crystal & symmetry & system & theory & remark & result \\
\hline
melt-quenched amorphous ZnO-HfO$_{2}$-B$_{2}$O$_{3}$ (molar ratio 61.9:27.6:10.5) & - & - & ML-r2SCAN & a learned potential made the glass & ε$_{s}$ 13.3 \\
cubic CrFe$_{4}$Rh & F$\bar{4}$3m, no. 216 & - & ML-r2SCAN & - & K$_{0}$ 162 GPa \\
hexagonal MoSe$_{2}$(0001)/NaCl-type NaH(100) & - & - & ML-r2SCAN+rVV10 & this method failed a lab check & work of separation 0.27 J m⁻² \\
melt-quenched amorphous TiO$_{2}$-Al$_{2}$O$_{3}$ (molar ratio 89.5:10.5) & - & - & ML-r2SCAN+rVV10 & a learned potential made the glass & formation energy -3.29 eV atom⁻¹ \\
tetragonal LuAu$_{2}$Si$_{2}$ & I4/mmm, no. 139 & - & ML-r2SCAN & - & unscreened plasma frequency 5.00 eV \\
hexagonal NbV$_{2}$As$_{3}$ & P$\bar{6}$m2, no. 187 & - & ML-r2SCAN & - & K$_{0}$ 126 GPa \\
monoclinic SrGa$_{2}$Ge$_{2}$O$_{8}$ & P2$_{1}$/c, no. 14 & Al replacing Sr & ML-DD-RSH-CAM & further charges may be stable & acceptor level (0/-) above E$_{v}$ 5.77 eV \\
orthorhombic Tm$_{2}$Ni$_{2}$Al (150) & Immm, no. 71 & - & ML-r2SCAN & - & work function 3.55 eV \\
a-BO$_{0.6}$In$_{0.6}$/SiGe & - & - & ML-r2SCAN with hybrid band edges & a learned potential made the glass; this method failed a lab check & conduction band offset E$_{c}$(insulator) − E$_{c}$(semiconductor) 0.69 eV \\
monoclinic ScTi$_{2}$B$_{6}$ & Pm, no. 6 & - & ML-r2SCAN & - & ΔE$_{f}$ -0.99 eV atom⁻¹ \\
AgInAs2O7 & C2/c & (010) surface & ML-r2SCAN & - & ionization energy 6.57 eV \\
Mn2SnF6 & P-31m & (2-1-12) surface, from the bulk band edges & ML-HSE06 & - & ionization energy 6.34 eV \\
cubic Pd & Fm$\bar{3}$m, no. 225 & isolated Mo solute atom & ML-r2SCAN & - & heat of solution with respect to the pure elemental solute -0.71 eV \\
orthorhombic Na$_{5}$AuO$_{3}$ & Ibam, no. 72 & - & ML-r2SCAN and HSE06 & - & total (electronic + ionic) dielectric constant 7.3 \\
triclinic MgPt$_{3}$ScO$_{8}$ & P1, no. 1 & - & ML-r2SCAN+U & - & hole effective mass 4.2 m_0 \\
LuSc3Hg2O7 & Pna21 & - & ML-r2SCAN, with HSE06's ε∞ & - & total (electronic + ionic) dielectric constant 21.6 \\
hexagonal Hf(0001)/α-ZnAl$_{2}$S$_{4}$(110) & - & - & ML-r2SCAN+rVV10 with HSE06 band edges & this method failed a lab check & electron injection barrier 0.78 eV \\
tetragonal BaTe$_{2}$S & P$\bar{4}$2$_{1}$m, no. 113 & - & ML-HSE06 & - & estimated band gap 1.36 eV \\
β1-F₆K₂Th & - & - & ML-r2SCAN & - & ε$_{inf}$ 2.25 \\
Bi3S4Cl & R3m & - & ML-r2SCAN+rVV10 & - & shear modulus G 16.0 GPa \\
tetragonal RbZnF$_{3}$ & I4/mcm, no. 140 & - & ML-r2SCAN & without LO-TO splitting & highest phonon wavenumber at q = 0 (without LO–TO splitting) 459 cm-1 \\
NaBi3 & Ccce & - & ML-r2SCAN+rVV10 & - & average linear thermal expansion coefficient at room temperature 25.3 ppm/°C \\
hexagonal Pt$_{2}$Si$_{3}$(0001)/tetragonal NaMgAs(001) & - & - & ML-r2SCAN+rVV10 & this method failed a lab check & work of separation 0.95 J m⁻² \\
monoclinic Co$_{2}$Cu$_{3}$Si$_{2}$Ge$_{2}$O$_{14}$ & C2/c, no. 15 & - & ML-r2SCAN+U & - & m$_{e}$* 19.7 m_0 \\